formula & method & remark & threshold voltage shift [V] \\
\hline
a-SiO2/a-HfO2 interface with Mo–Be oxide interlayer (cation ratio 75:25) & ML-r²SCAN & a learned potential made the glass; this method failed a lab check; the HfO2 is largely crystalline & -0.121 \\